# Learned estimates of DFT results for possibly hypothetical materials (not calculations)

Formula; Symmetry; Method; Estimated energy band gap [eV]
S4 Sc2 Zn1; Fd-3m, No. 227; ML-HSE06 with spin-orbit coupling; 1.4